Estimates, from a fitted model

Columns: ML-estimated thermal conductivity [W/(m K)]; ML-estimated bulk modulus [GPa]; ML-estimated average atomic volume [Å³]; ML-estimated Debye temperature [K]
Li₀.₉₇Ag₀.₀₃InS₂, 4.95 41.9 22 280
Ti₃Rh₀.₀₃Pd₂.₉₇Sb₄, 3.13 118 18.9 290
Eu₃B₂S₆, 1.98 46.6 22 260
Cs2IrBr6 (space group Fm-3m), 0.57 12.2 34 110
Ga₃Cu₈Pd₃Pt₆, 59 188 13.6 290
LuFe3N4, 13.4 167 10.8 440
tetragonal CdAu₂O₄ (space group I4₁/a), 4.06 134 12.8 280
InAgRh₆S₁₁, 3.10 116 17.6 280